ML-r2SCAN gives Sn3Ti on amorphous ZrO2 (remark: a learned potential made the glass; this method failed a lab check) an effective work function of 4.01 eV.

ML-r2SCAN predicts that Al3Ca on amorphous HfO2 with 4.5 O/nm² between them (remark: a learned potential made the glass; this method failed a lab check) has an effective work function of 3.38 eV.

ML-r2SCAN predicts that amorphous ZrO<sub>2</sub> with a largely disordered VTi metal gate (remark: a learned potential made the glass; this method failed a lab check) has an effective work function of 3.64 eV.

ML-r2SCAN gives amorphous ZrO<sub>2</sub> with a CoLa metal gate (remark: a learned potential made the glass; this method failed a lab check) an effective work function of 3.55 eV.

ML-r2SCAN gives amorphous Al<sub>2</sub>O<sub>3</sub> with a crystalline ReRu metal gate (remark: a learned potential made the glass; this method failed a lab check) an effective work function of 4.72 eV.

ML-r2SCAN predicts that amorphous ZrO<sub>2</sub> with a crystalline BiAlN<sub>2</sub> metal gate (remark: a learned potential made the glass; this method failed a lab check) has an effective work function of 4.10 eV.

ML-r2SCAN predicts that amorphous ZrO<sub>2</sub> with an Au<sub>3</sub>La metal gate (remark: a learned potential made the glass; this method failed a lab check) has an effective work function of 3.76 eV.

ML-r2SCAN predicts that amorphous ZrO<sub>2</sub> with a largely disordered Y<sub>3</sub>Be metal gate (remark: a learned potential made the glass; this method failed a lab check) has an effective work function of 3.52 eV.